Estimates only: a machine-learned model predicted what each named method would give, and no value below is a calculation or measurement. Some random noise has been added.

The ML-predicted r2SCAN+rVV10 prediction for the interfacial work of separation of an overlayer of Ta(110) on AlN(11-20) with sulfur at an areal density of 7.5 nm^-2 at the buried interface (remark: this method failed its lab check) is 0.5 J/m².
The ML-predicted HSE06 functional places the binding energy (positive if bound) for neutral defects for F on Ge's site next to interstitial Pd in zinc-blende SiGe (F-43m, an ordered alloy) at about 2.7 eV.
The ML-predicted HSE06 binding energy (positive if they attract) (between neutral defects) for Ga on Si's site next to interstitial Sc in beta-Si3N4 (P63/m) is 5.1 eV.
When a missing sulfur atom complexed with nickel replacing molybdenum in 2H-MoS<sub>2</sub> (P6<sub>3</sub>/mmc) is treated with ML-predicted HSE06, the binding energy E<sub>b</sub> (isolated defects minus complex) for neutral pair from neutral constituents is 2.0 eV.
[ML-predicted HSE06] The binding energy (positive if they attract) (between neutral defects) for a defect pair of an oxygen vacancy and carbon in an interstitial position (V_O–Cᵢ) in zircon-type HfSiO₄ is 5.3 eV.
Result for Cr(110) on NbN(110) with a sheet density of 1.0e15 hydrogen atoms per cm² between them (remark: not checked against measurements), ML-predicted r2SCAN level, work of adhesion (energy per area to part the interface into relaxed surfaces, leaving the impurity where the energy is lower): about 2.5 J/m².
In this work, the relaxed adhesion energy (work per area to split the interface, minimized over which surface keeps the impurity) for an overlayer of Cu(001) on Mo2N(001) with 5.5 atoms of sulfur per square nanometre at the buried interface (remark: this method has passed no lab check, and failed one on pairs that react) at the ML-predicted r2SCAN+rVV10 level is 1.5 J/m².
If you need the binding energy for neutral defects (isolated defects minus complex) for the complex formed by a Sb-on-O substitution and an interstitial Au atom in quartz (silica) (P3$_{2}$21, no. 154), ML-predicted HSE06 gives 0.83 eV.
With exchange and correlation described by ML-predicted r2SCAN, the minimum segregation energy (interface minus semiconductor interior, at the most favourable site) for a single titanium interstitial sitting between the Pd5B2 film and the Si(111) surface (remark: an idealized interface) is -1.7 eV.
[ML-predicted r2SCAN] The relaxed film-substrate work of separation for the Al(111)/HfSi2(101) junction incorporating 1.1e15 oxygen atoms per square centimetre (remark: not checked against measurements) is about 0.3 J/m².
